According to ML-r²SCAN, TaGa<sub>4</sub>Mg<sub>8</sub>Sb<sub>3</sub>N<sub>16</sub> (1-20) (P1, triclinic) has a specific surface energy of 1.6 J/m2.

At the ML-r2SCAN+D3 level, Te<sub>80</sub>Al<sub>16</sub>Ge<sub>4</sub> glass (remark: a learned potential made the glass) shows a predicted band gap E<sub>g</sub> excluding band-tail states of 1.0 eV.

At the ML-r2SCAN+rVV10 with HSE06 band edges level, PtCoO<sub>2</sub>(0001) (R-3m) on a CdSb<sub>2</sub>O<sub>6</sub>(100) (P4<sub>2</sub>/mnm) substrate (remark: this method failed a lab check) shows an n-type Schottky barrier of 0.0 eV.

At the ML-r2SCAN+rVV10 level, amorphous Si55B35P10 oxide (remark: a learned potential made the glass) shows an E of 47 GPa.